{"formula": "titanium niobium gallium germanide (Ti3NbGaGe7)", "sg": "No. 5", "case": "(10-2) face", "xc": "ML-r2SCAN", "work function φ [eV]": 4.28}
{"formula": "bilayer MgTe", "xc": "ML-r2SCAN+rVV10", "remark": "this method failed a lab check", "work of adhesion [J/m2]": 0.231}
{"formula": "B2WO6", "sg": "No. 136", "case": "pair of B_W and W_B antisite defects, charge: 0", "xc": "ML-r2SCAN", "close anti-site pair energy [eV]": 3.00}
{"formula": "PdGa intermetallic", "sg": "No. 62", "case": "(010) face", "xc": "ML-RPBE", "work function φ [eV]": 4.29}
{"formula": "amorphous Zn61Al20W10Si9 oxide", "xc": "ML-r2SCAN+rVV10", "remark": "a learned potential made the glass", "density [g/cm³]": 5.03}
{"formula": "lanthanum aluminum telluride (LaAlTe3)", "sg": "No. 12", "case": "pair of Te_Al and Al_Te antisite defects, charge: 0", "xc": "ML-r2SCAN+rVV10", "close anti-site pair energy [eV]": 3.16}
{"formula": "CaPt2RuIr4 intermetallic", "sg": "No. 166", "xc": "ML-r2SCAN", "plasma frequency ωp [eV]": 4.65}
{"formula": "HgSnSi2O6", "sg": "No. 63", "xc": "ML-r2SCAN", "mh* [m0]": 2.59}
{"formula": "Pd2MoIn intermetallic", "sg": "No. 225", "case": "(100) face", "xc": "ML-r2SCAN", "specific surface energy [J/m2]": 1.62}
{"formula": "Mn7Si2O18", "sg": "No. 136", "xc": "ML-r2SCAN+U", "electron band mass [m0]": 1.06}
{"formula": "Sr2MgPd2 intermetallic", "sg": "No. 43", "case": "(110) face", "xc": "ML-r2SCAN", "specific surface energy [J/m2]": 0.70}
{"formula": "Sr2Sn2Se9S2", "sg": "No. 9", "xc": "ML-HSE06", "predicted energy gap [eV]": 1.91}
{"formula": "barium yttrium gold sulfide (BaYAuS3)", "sg": "No. 63", "case": "calculated at 300 K", "xc": "ML-r2SCAN+rVV10", "kL (no isotope scattering) [W/m-K]": 1.61}
{"formula": "β-Ga1.75In0.25O3–β-Al1.25In0.25Ga0.5O3 heterointerface (substrate: β-Ga2O3(−201))", "xc": "an ML model of a dielectric-dependent hybrid + SOC", "remark": "this method failed a lab check", "conduction-band offset (second layer minus the first layer) [eV]": 0.80}
{"formula": "monolayer GaSe supported on Ca2N", "xc": "ML-r2SCAN+rVV10", "unrelaxed work of separation W_sep [J/m2]": 1.47}
{"formula": "strontium calcium iodide (Sr5CaI12)", "sg": "No. 12", "xc": "ML-r2SCAN+rVV10", "electron band mass [m0]": 0.74}